Formula	Space group	Theory	ρλ along the most favorable axis [×10⁻¹⁶ Ω m²]
CaHfAu2	P4/mmm	ML-r2SCAN meta-GGA	11.1
Ca2PtAuP2	P-6m2	ML-r2SCAN meta-GGA	17.6
MnIrAl4	Pmmm	ML-r2SCAN meta-GGA	16.8
FeRhPt2	P4/mmm	ML-r2SCAN meta-GGA	8.0
Ca2FeIr3Si4	P-4m2	ML-r2SCAN meta-GGA	15.5
YPdAuLi2	I-4m2	ML-r2SCAN meta-GGA	11.5
YPtZnSn2	I-4m2	ML-r2SCAN meta-GGA	22.3
CaAg2Ga3	Immm	ML-r2SCAN meta-GGA	12.7
ZrAsSe	Immm	ML-r2SCAN meta-GGA	48.0
CaIr2Pd2Ge2	R-3m	ML-r2SCAN meta-GGA	13.3
YAuAl	P-62m	ML-r2SCAN meta-GGA	10.8
Ce4SnAsSe2	P2/m	ML-r2SCAN meta-GGA	34.7